# Machine-learning estimates for real and hypothetical materials (not first-principles results)

According to ML-r2SCAN+rVV10, orthorhombic YLaSe3 (Cmcm) has an isotopically pure average lattice thermal conductivity at room temperature (r2SCAN, BTE) of 2.0 W/(m K).